| crystal | method | remark | W_sep [J/m^2] |
|---|---|---|---|
| bilayer TaTe3 | ML-r2SCAN+rVV10 | this method failed a lab check | 0.404 |
| bilayer MnCl2F12 | ML-r2SCAN+rVV10 | this method failed a lab check | 0.227 |
| bilayer NbNi2 | ML-r2SCAN+rVV10 | this method failed a lab check | 0.381 |
| bilayer Ta2Te3 | ML-r2SCAN+rVV10 | this method failed a lab check | 0.352 |
| bilayer ZrOS | ML-r2SCAN+rVV10 | this method failed a lab check | 0.344 |
| bilayer GeSeS | ML-r2SCAN+rVV10 | this method failed a lab check | 0.246 |
| bilayer TaCuTe3 | ML-r2SCAN+rVV10 | this method failed a lab check | 0.344 |
| bilayer LaHO2 | ML-r2SCAN+rVV10 | this method failed a lab check | 0.525 |
| bilayer Mg3Ge4O10(OH)2 | ML-r2SCAN+rVV10 | this method failed a lab check | 0.316 |
| bilayer NbOBr | ML-r2SCAN+rVV10 | this method failed a lab check | 0.256 |
| bilayer CaMgP2Se6 | ML-r2SCAN+rVV10 | this method failed a lab check | 0.222 |
| bilayer Al2Ge2O5(OH)4 | ML-r2SCAN+rVV10 | this method failed a lab check | 0.402 |
| bilayer Ta2AgS4 | ML-r2SCAN+rVV10 | this method failed a lab check | 0.404 |
| bilayer ReSeS | ML-r2SCAN+rVV10 | this method failed a lab check | 0.333 |
| bilayer Ta2MoS6 | ML-r2SCAN+rVV10 | this method failed a lab check | 0.368 |
| bilayer SiCSO3F3 | ML-r2SCAN+rVV10 | this method failed a lab check | 0.142 |